Estimated by a model fitted to DFT

Task: estimate the surrogate r2SCAN+rVV10 result for I4/mcm Hf2Si(001) on Pnma SrZnO2(101) (remark: this method failed a lab check: work of separation).
Answer: interface separation energy 2.42 J/m²

Task: estimate the surrogate r2SCAN+rVV10 result for I4/mcm TiSb2(112) on P-3m1 Er2O2Se(0001) (remark: this method failed a lab check: work of separation).
Answer: interface separation energy 0.98 J/m²